These calculated values have been blurred a little, so none is exact.

The approximate r²SCAN top of the highest hop in which the guest moves for Ga-vacancy-assisted migration of Ga-site Si in zinc blende GaAs (q=-2) is about 2.7 eV.
In the case of Na migration by the vacancy mechanism in CaF2 (Fm-3m, fluorite-type, on Ca's site, paired with a vacancy of Ca, charge -3) (remark: The guest and the vacancy have formal charges of one sign, so they may repel, and be kept together only by the definition), the top of the highest hop in which the guest moves from approximate HSE06 is 1.8 eV.
Within approximate r²SCAN, the top of the highest hop in which the guest moves for N-vacancy-assisted migration of N-site S in hexagonal BN (q=+2) (remark: The guest and the vacancy have formal charges of one sign, so they may repel, and be kept together only by the definition; At the highest saddle the closed shell isn't the lowest electronic state) comes to about 4.8 eV.
Approximate r²SCAN predicts the top of the highest hop in which the guest moves for Ga-vacancy-assisted migration of Ga-site Si in β-Ga2O3 (q=-2) (remark: r2SCAN's barrier changed by +0.40 eV from the smaller supercell to the larger, so it may not be converged in the cell's size) to be 3.09 eV.
For Ti-vacancy-assisted migration of Ti-site Ga in C54 TiSi2, we find the approximate r²SCAN top of the highest hop in which the guest moves to be 2.0 eV.
Within the approximate r²SCAN approximation, the top of the highest hop in which the guest moves for Mo-vacancy-assisted migration of Mo-site In in bcc Mo takes the value about 0.39 eV.
For the top of the highest hop in which the guest moves for Ag-vacancy-assisted migration of Ag-site Al in fcc Ag, the approximate r²SCAN value is about 0.4 eV.
For Y-vacancy-assisted migration of Y-site Sc in bixbyite Y2O3 (q=-3), approximate r²SCAN gives the top of the highest hop in which the guest moves as about 2.64 eV.
According to approximate HSE06, the top of the highest hop in which the guest moves for Y migration by the vacancy mechanism in TiO2 (P42/mnm, rutile, on Ti's site, paired with a vacancy of Ti, charge -5) (remark: The guest and the vacancy have formal charges of one sign, so they may repel, and be kept together only by the definition) equals about 1.68 eV.
Approximate r²SCAN predicts the top of the highest hop in which the guest moves for Ge migration by the vacancy mechanism in Ga2O3 (C2/m, β-phase, on Ga's site, paired with a vacancy of Ga, charge -2) to be 3.19 eV.
